LuScZrWRu4 (R3m); ML-r2SCAN; B_0: 199 GPa